According to ML-DFT (r2SCAN), the (100) surface of Ru4Ag2O (C2/m) has a work function of 4.8 eV.

According to ML-DFT (r2SCAN), orthorhombic Cu2 O5 Re4 (Fmmm, no. 69) has a heat of formation of -0.9 eV atom⁻¹.